Output of a DFT surrogate for real and hypothetical materials (not first-principles results).

Formula; Space group; Case; Method; Remark; Result
Y₂Sb₂O; C2/m, #12; (0 0 1) face; ML-r²SCAN; -; mean tensile surface stress (τ11 + τ22)/2 0.09 N/m
Mg₃Be₂Zn₁₀Ag₁₀; P4mm, #99; -; ML-r²SCAN; probably metallic, and in good metals electrons carry most of the heat; minimal lattice thermal conductivity (k_min) 0.728 W/(m·K)